{"formula": "LaMoO4F (lanthanum fluoride molybdate)", "sg": "C2/m, #12", "case": "(010) facet, from the bulk band edges", "xc": "ML-DFT-HSE06", "ionization potential [eV]": 9.5}
{"formula": "melt-quenched amorphous 46.8ZrO2-36.3SiO2-17La2O3 (mol%)", "xc": "ML-r2SCAN with HSE06's shift", "remark": "a learned potential made the glass; this method failed a lab check", "predicted Tauc gap [eV]": 5.5}
{"formula": "C12H10N4", "sg": "P2_1/c, #14", "xc": "ML-r2SCAN+rVV10", "hole mass [m_e]": 6}
{"formula": "Na2CuF4", "sg": "P2_1/c, #14", "xc": "ML-DFT-r2SCAN", "mean electron effective mass [electron masses]": 26}
{"formula": "melt-quenched amorphous Se20As8Te72", "xc": "ML-DFT-HSE06", "remark": "a learned potential made the glass", "predicted gap without tail states [eV]": 1.2}
{"formula": "Cu2CdSnSe2S2", "sg": "C2, #5", "case": "Sb on the S site, in the growth limit that most favours this defect", "xc": "ML-r2SCAN with HSE06 band edges", "remark": "further charges may be stable", "formation energy with Fermi level in mid gap [eV]": 1.4}
{"formula": "Ni4Ru4Rh5Au3", "sg": "C2/m, #12", "xc": "ML-DFT-HSE06", "predicted band gap [eV]": 0.0}
{"formula": "EuAuPd", "sg": "Pnma, #62", "case": "Au and Pd on each other's sites, charge: 0", "xc": "ML-DFT-r2SCAN", "energy to exchange two nearby atoms [eV]": 0.3}
{"formula": "ordered ZrIn0.5Ga0.5Pt5", "sg": "Pm, #6", "xc": "ML-DFT-r2SCAN", "formation energy [eV per atom]": -0.8}
{"formula": "LaAl3Te6", "sg": "Cc, #9", "case": "neutral Te-site vacancy, in the tellurium-rich limit", "xc": "ML-DFT-HSE06", "formation energy [eV]": 2.2}
{"formula": "interface of Si1−xGex (x = 0.15625) with In0.1875Ga0.8125As0.6875Sb0.3125 on a (001) Si0.5Ge0.5 substrate", "xc": "ML-HSE06 with spin–orbit coupling", "remark": "this method failed a lab check", "hole barrier from the first layer into the second [eV]": -0.7}
{"formula": "Co13Rh3 (21-31) surface", "sg": "P-6m2, #187", "xc": "ML-DFT-r2SCAN", "surface energy [J/m²]": 2.4}
{"formula": "P4_2/mnm IrO2(100)/Fm-3m CaS(100)", "xc": "ML-r2SCAN+rVV10", "remark": "this method failed a lab check", "work of separation [J/m²]": 1.3}
{"formula": "K0.5Ag0.5TaO3/AgNbO3 on NdGaO3(001)", "xc": "an ML model of a dielectric-dependent hybrid with spin–orbit coupling", "remark": "this method failed a lab check", "hole barrier from the first layer into the second [eV]": -0.6}
{"formula": "GdSi on top of InGaAs2(110)", "xc": "ML-DFT-r2SCAN", "interface energy [J/m²]": -0.4}
{"formula": "CuAlCl4 (cuprous tetrachloroaluminate)", "sg": "P-42c, #112", "xc": "ML-DFT-r2SCAN", "static dielectric constant": 4.5}